Machine-learning estimates, not calculations

- cubic BaMoO<sub>3</sub>(100)/cubic ZrIr<sub>3</sub>(111) stack: ML-r2SCAN+rVV10 work of separation 2.57 J/m²
- I41md TaAs(001) on P21/c Pd7Se2(001): ML-r2SCAN+rVV10 work of separation 3.94 J/m²
- cubic LaS(100)/orthorhombic BaPbO<sub>3</sub>(100) stack: ML-r2SCAN+rVV10 (remark: this method failed a lab check: work of separation) work of separation 3.88 J/m²
- Fm-3m Ir(100) on Pa-3 ZnSe2(100): ML-r2SCAN+rVV10 (remark: this method failed a lab check: work of separation) work of separation 2.9 J/m²